None of the values below was calculated or measured; each is a machine-learned estimate of what the named method would yield. Some random noise has been added.

If estimated r²SCAN is used for the Co_i defect at the buried interface of BaGe6 (relaxed from COD 4341768)-covered Si(110) (remark: an idealized interface), the resulting best-site segregation energy is -1.0 eV.
For a single Sb atom replacing Si at the SiGe(100) face beneath a layer of Sc5Si3 (Mn5Si3 type) (remark: an idealized interface), estimated r²SCAN gives the best-site segregation energy as -0.6 eV.
The short answer is that the estimated r²SCAN segregation energy for B at a site normally held by Si placed at the Ni-on-SiGe(110) interface (remark: an idealized interface) is about -0.9 eV.
Estimated r²SCAN | the Pt interstitial at the interface between ScGe and Si(100) (remark: an idealized interface) | segregation energy (dopant energy at the best interface site minus that inside the semiconductor) | about -2.33 eV
Estimated r²SCAN segregation energy for the a-Ta0.9Nb0.1O2.5/Si(100) interface with an interstitial Pt atom (remark: an idealized interface; a learned potential made the glass): about -0.04 eV.
For a single N interstitial at the interface of Mo3Ga on Si(111) (remark: an idealized interface), the estimated r²SCAN bulk-to-interface transfer energy (dopant energy at the best interface site minus that in the semiconductor) is -2.2 eV.
Our estimated r²SCAN estimate of the interface segregation energy (referenced to the dopant inside the semiconductor, negative if the best interface site attracts it) for substitutional Mg at the interface that Ge(100) forms with CoSi (remark: an idealized interface) is about -2.38 eV.
Turning to the Fe_i defect at the interface of Si(111) with an overlayer of Yb (remark: an idealized interface), the estimated r²SCAN energy of segregation (dopant at the optimal interface site minus dopant in the semiconductor) amounts to -2.22 eV.
The predicted interfacial dopant segregation energy for one N atom in an interstitial position at the a-Tb2O3/Si(100) interface (remark: an idealized interface; a learned potential made the glass), using estimated r²SCAN, is -1.6 eV.
We consider S on the Si sublattice in the interfacial region of TiNi3/Si(111) (remark: an idealized interface), for which the estimated r²SCAN interfacial segregation energy (energy at the preferred interface site, taking the semiconductor interior as zero) is -2.2 eV.
Next is In substituting for Si where LaB6 (relaxed from COD 2104747) meets Si(111) (remark: an idealized interface), where estimated r²SCAN puts the segregation energy per dopant atom at -1.6 eV.
The value we adopt for the estimated r²SCAN segregation energy (negative when the best interface site is more stable than a site inside the semiconductor) of the Ni interstitial at the interface between NbGe2 and Si(110) (remark: an idealized interface) is -1.4 eV.
At the estimated r²SCAN level, the segregation energy for a single N interstitial at the interface between TaMoN (relaxed from COD 1525430) and Si(100) (remark: an idealized interface) is about -3.2 eV.
The segregation energy (minimum dopant energy over interface sites minus its energy within the semiconductor) obtained with estimated r²SCAN for Ge occupying one Si site at the TiGe2 (C54)/Si(111) interface (remark: an idealized interface) is -0.1 eV.
For a system consisting of substitutional P in the interfacial region of YIn (relaxed from COD 1539397)/Si(111) (remark: an idealized interface), the estimated r²SCAN segregation energy (minimum dopant energy over interface sites minus its energy within the semiconductor) is about -1.68 eV.
The short answer is that the estimated r²SCAN segregation energy per atom (most stable interface position minus a position inside the semiconductor) for B occupying one Si site at the junction of LaIr5 and Si(111) (remark: an idealized interface) is -0.57 eV.
